Surrogate-model predictions for possibly hypothetical materials (not calculations):

Compound & Space group & Method & ε_2^inter(1 eV) \\
\hline
Ba3LaAl8 & R3m, no. 160 & ML-r²SCAN & 43 \\
Y3Mg7In4CuPd & Amm2, no. 38 & ML-r²SCAN & 41 \\